Estimates, from a fitted model

IIRC the ML-estimated band gap energy of FeTe₆Os (Im3̄) is around 0.28 electronvolts.

Datasheet — Cs3Sb2F9
ML-estimated band gap ........ 5.3 eV

Among its properties, TlScGe2S7 has an ML-estimated band gap of 1.15 electron volts.

Product: Na2HgSe2O6
ML-estimated band gap: 4.14 eV